Crystal; Symmetry; System; Functional; Remark; Result
AuCu₃Pd₂; P4/mmm; -; ML-r²SCAN+rVV10; -; enthalpy of formation -0.12 eV atom⁻¹
glassy Sc₀.₅₄Hf₀.₄₆O₁.₇₃; -; -; ML-r²SCAN+rVV10; a learned potential made the glass; mass density (ρ) 6.72 g/cm³
Ta₂N(10-10) (P-31m)/Bi₂O₂S(110) (Pnnm), fit 2; -; -; ML-r²SCAN+rVV10 with HSE06 band edges; this method failed a lab check; φBn -0.54 eV
junction between β-(Al₀.₇₅In₀.₂₅)₂O₃ and β-AlGaO₃, strained to β-AlGaO₃ (010); -; -; an ML model of a dielectric-dependent hybrid+SOC; this method failed a lab check; valence-band edge of the first layer above that of the second layer -0.20 eV
Ta(110) in contact with thortveitite-structured Sc₂Si₂O₇(111); -; -; ML-r²SCAN+rVV10; this method failed a lab check; work of interfacial separation per unit area 1.88 J/m²
amorphous P54Al46 oxide; -; -; ML-r²SCAN+rVV10; a learned potential made the glass; mass density (ρ) 2.54 g/cm³
Ca3SbBr3; I4132; -; ML-r²SCAN+rVV10; -; G-modulus 14.8 GPa
junction between GaSb and In₀.₆₂₅Ga₀.₃₇₅As₀.₅Sb₀.₅, strained to In₀.₆₂₅Al₀.₃₇₅As (001); -; -; ML-HSE06+SOC; this method failed a lab check; valence-band edge of the first layer above that of the second layer 0.23 eV
O₁₂Ra₆S₈Si₃Sr₄Ti₂; P2₁/c; -; ML-DFT (r2SCAN); -; estimated band gap 2.46 eV
CuZn3InSe5; P1; -; ML-hybrid DFT (HSE06); -; high-frequency dielectric constant 6.62
Pb₂OClF(111) (Cmme) grown on BaMg₂Sb₂(10-11) (P-3m1); -; -; ML-r²SCAN+rVV10; this method failed a lab check; interface separation energy 0.74 J/m²
Au₅MgNbRu₇Si; P1; -; ML-DFT (r2SCAN); -; enthalpy of formation -0.12 eV atom⁻¹
AgCuMn₃Na₃O₁₆; Pm; -; ML-hybrid DFT (HSE06); -; high-frequency dielectric constant 4.60
Ca3NiMnSe6; R-3c; -; ML-r²SCAN+U; without LO-TO splitting; highest optical phonon frequency at Γ 256 cm^-1
glassy As₁₆Sb₁₃Se₇₁; -; -; ML-r²SCAN with HSE06's shift; "a learned potential made the glass; this method failed a lab check"; estimated Tauc gap 1.36 eV
Sr4Ni3O10; P21/c; N on O's site; ML-r²SCAN with HSE06 band edges; further charges may be stable; acceptor level (−/0) above Ev 2.12 eV